According to ML-PBEsol, the Mg7Y2(130) surface [Cmcm] has a WF of 3.54 eV.

At the ML-r2SCAN+U on a learned potential's paths level, interstitial Bi (Bi_i) diffusion in Bi4Ni3S8 [I4/mmm] (ion charge: 3, path: the easiest) shows a diffusion barrier of 0.79 eV.